Estimated by a model fitted to DFT

Formula, Symmetry, Case, Functional, Result
HfO2, Pca21, W on the Hf site beside Mo in place of one Hf atom, ML-predicted HSE06, reaction energy gain for Mo_Hf(+2) + W_Hf(+2) → Mo_Hf–W_Hf(+4) -0.33 eV
β-Ga2O3, -, Mo on Ga's site next to interstitial O, ML-HSE06, binding energy (attraction positive) for Mo_Ga(+1) + O_i(-2) → Mo_Ga–O_i(-1) 1.85 eV
diamond cubic Si, -, "extra, interstitial Mn atom beside Sn at a Si site", surrogate HSE06, neutral-state association energy 0.1 eV
zinc-blende GaAs, -, complex of the Al-on-Ga substitution and Ga occupying one As site at nearest-neighbour separation, ML-estimated HSE06, binding energy of the neutral pair 0.23 eV
wurtzite AlN, P63mc, Li_Al-Si_N complex, ML-predicted HSE06, fixed-charge binding energy for Li_Al(-2) + Si_N(+1) → Li_Al–Si_N(-1) 2.07 eV
zinc-blende SiGe, -, "single As atom replacing Si adjacent to substitutional Bi on the Ge site, an ordered alloy", ML-HSE06, binding energy (positive if they attract) (As_Si(+1) + Bi_Ge(+1) + e⁻ → As_Si–Bi_Ge(+1)) 0.01 eV
4H-SiC, -, In_C-O_Si complex, ML-predicted HSE06, binding energy of the 0 complex 3.23 eV
α-quartz SiO2, P3221, Fe occupying one Si site adjacent to the P-on-Si substitution, ML-estimated HSE06, energy released by the reaction Fe_Si(-1) + P_Si(-1) → Fe_Si–P_Si(-2) -0.04 eV
bixbyite Sc2O3, -, substitutional germanium on the scandium sublattice paired with a chromium interstitial, surrogate HSE06, energy gain upon Ge_Sc(-2) + Cr_i(-1) → Ge_Sc–Cr_i(-3) 1.41 eV
beta-Si3N4, -, single Na interstitial and a single Mn interstitial on neighbouring sites, surrogate HSE06, binding energy at E_F = mid-gap 0.21 eV
"In0.5Ga0.5As, with In and Ga in alternate (001) planes (the real alloy is mostly random)", -, Li_In substitutional defect directly beside Na occupying one Ga site, ML-HSE06, binding energy for E_F pinned at mid-gap 0.17 eV
monoclinic ZrO2, P21/c, single B atom replacing Zr next to one Al atom in place of a host Zr atom, ML-estimated HSE06, binding energy in the neutral charge state 1.39 eV
anatase TiO2, I41/amd, Ca_Ti-Na_i complex, surrogate HSE06, binding energy of the neutral pair 2.48 eV
α-Al2O3, R-3c, Mg replacing an Al atom paired with interstitial Cl, ML-HSE06, charge-neutral pair binding energy 3.46 eV
zinc-blende InP, F-43m, Ni_i defect immediately neighbouring Be at an interstitial site, surrogate HSE06, binding energy (positive if they attract) (Be_i(+2) + Ni_i(0) → Be_i–Ni_i(+2)) 0.24 eV
HfZrO4, Pc, "beryllium in place of one zirconium atom paired with tungsten in place of one hafnium atom, an ordered alloy", ML-HSE06, binding energy of the pair in charge state +1 0.84 eV
rutile SnO2, -, beryllium on the tin site paired with a Si_Sn substitution, estimated HSE06, complex binding energy for total charge +1 1.03 eV
alpha-quartz GeO2, -, C on O's site next to Ga on O's site, ML-predicted HSE06, complex binding energy for total charge +5 -0.8 eV
bixbyite In2O3, -, Mg on In's site next to interstitial Cu, estimated HSE06, binding energy (positive if they attract) (Fermi level at the conduction band's bottom) 0.83 eV
wurtzite GaN, -, vacancy of Ga next to interstitial N, ML-estimated HSE06, association energy for v_Ga(-2) + N_i(+1) → v_Ga–N_i(-1) 3.82 eV
2H-MoS2, -, Ni_Mo substitutional defect next to the F_S substitutional defect, estimated HSE06, "binding energy, neutral complex from neutral partners 1.22 eV"
tungstenite (WS2), P63/mmc, La on W's site next to Sc on W's site, ML-predicted HSE06, binding energy at E_F = the valence band's top 1.17 eV
Ge-I, -, nearest-neighbor pair of Ga substituting for Ge and a Ba atom occupying a Ge site, ML-predicted HSE06, energy gain upon Ba_Ge(0) + Ga_Ge(-1) → Ba_Ge–Ga_Ge(-1) 0.64 eV
tetragonal SrTiO3, -, single N atom replacing O as a nearest neighbour of an interstitial F atom, surrogate HSE06, energy released by the reaction N_O(+5) + F_i(-1) → N_O–F_i(+4) 1.06 eV
InGaZnO4, P2/m, "Fe on In's site next to Hf on In's site, an ordered alloy", ML-estimated HSE06, binding energy of the 0 complex 0.5 eV
ZrSiO4, I41/amd, iron interstitial beside nitrogen on the oxygen site, ML-HSE06, binding energy (positive if they attract) (N_O(0) + Fe_i(+2) → N_O–Fe_i(+2)) 1.66 eV